Machine-learning estimates, not calculations

## Y₃Ge₅(010) [Fdd2] deposited on Bi₂Te₂Se(0001) [R3̄m]
surrogate r²SCAN+rVV10 results
remark: this method failed a lab check: work of separation
work of separation: 0.6 J m⁻²

## NdOCl(001) [P4/nmm] deposited on Sr₂TiO₄(001) [I4/mmm]
surrogate r²SCAN+rVV10 results
work of separation: 0.5 J m⁻²

## Hf₅Al₃N(101̄0) [P6₃/mcm] deposited on Ga₂AsP(112) [P4̄m2] [zincblende (110)]
surrogate r²SCAN+rVV10 results
remark: this method failed a lab check: work of separation
work of separation: 2.1 J m⁻²

## Fm-3m Au(111) on F-43m CuI(111)A
surrogate r²SCAN+rVV10 results
remark: this method failed a lab check: work of separation
work of separation: 0.9 J m⁻²

## Pnma CoB(210) on Pm-3m ZrRh3(100)
surrogate r²SCAN+rVV10 results
work of separation: 4.9 J m⁻²

## Fd-3m LaRh2(111) on Im-3m Ta(111)
surrogate r²SCAN+rVV10 results
work of separation: 3.8 J m⁻²

## TbN(100) [Fm3̄m] deposited on Rb₂PtS₂(011) [Immm]
surrogate r²SCAN+rVV10 results
work of separation: 0.5 J m⁻²

## ZrSe₃(001) [P2₁/m] deposited on BiO₂(100) [C2/c]
surrogate r²SCAN+rVV10 results
work of separation: 0.2 J m⁻²

## R-3m RbLuSe2(10-14) on P-3m1 Mg3Sb2(0001)
surrogate r²SCAN+rVV10 results
work of separation: 0.8 J m⁻²

## Nb₃S₄(101̄0) [P6₃/m] deposited on YSi(111) [Cmcm]
surrogate r²SCAN+rVV10 results
work of separation: 2 J m⁻²

## IrSi(011) [Pnma] deposited on YCu₅(0001) [P6/mmm]
surrogate r²SCAN+rVV10 results
work of separation: 3.4 J m⁻²

## Pt3Sn(111) on BaO(001) (rock salt structure)
surrogate r²SCAN+rVV10 results
remark: this method failed a lab check: a work of adhesion's change between two substrates
work of separation: 1 J m⁻²

## F-43m AlAs(110) on Fd-3m Si(111)
surrogate r²SCAN+rVV10 results
work of separation: 1.7 J m⁻²

## V₃Sb(100) [Pm3̄n] deposited on Pd₃B(110) [Pnma]
surrogate r²SCAN+rVV10 results
work of separation: 4.1 J m⁻²

## Pt(001) on MoO₂(010) (tugarinovite type)
surrogate r²SCAN+rVV10 results
remark: this method has passed no lab check, and failed one on pairs that react
work of separation: 1.6 J m⁻²

## MgCN₂(011̄2) [R3̄m] deposited on RbCl(100) [Fm3̄m]
surrogate r²SCAN+rVV10 results
work of separation: 0.3 J m⁻²

## InGaN₂(010) [Pmc2₁] [wurtzite (10-10)] deposited on Sr₂TiO₄(001) [I4/mmm]
surrogate r²SCAN+rVV10 results
work of separation: 1.1 J m⁻²

## Cu(110) [Fm3̄m] deposited on InBi(001) [P4/nmm]
surrogate r²SCAN+rVV10 results
work of separation: 1.5 J m⁻²

## Cmcm Nb2B3(010) on Fm-3m PbTe(100)
surrogate r²SCAN+rVV10 results
remark: this method failed a lab check: work of separation
work of separation: 2 J m⁻²

## FePt(001) [P4/mmm] deposited on CuInTe₂(001) [I4̄2d]
surrogate r²SCAN+rVV10 results
remark: this method failed a lab check: work of separation
work of separation: 2.1 J m⁻²

## CoPt(100) [P4/mmm] deposited on TaSi₂(101̄1) [P6₄22]
surrogate r²SCAN+rVV10 results
work of separation: 4.6 J m⁻²

## AgCd₂GaS₄(110) [Pmn2₁] deposited on Tm₂O₂S(0001) [P3̄m1]
surrogate r²SCAN+rVV10 results
work of separation: 0.5 J m⁻²

## Nb₃S₄(101̄0) [P6₃/m] deposited on Ti₂Se(110) [Pnnm]
surrogate r²SCAN+rVV10 results
work of separation: 2.8 J m⁻²

## I-4 Ni3P(110) on R-3m KSmS2(10-14)
surrogate r²SCAN+rVV10 results
remark: this method failed a lab check: work of separation
work of separation: 1 J m⁻²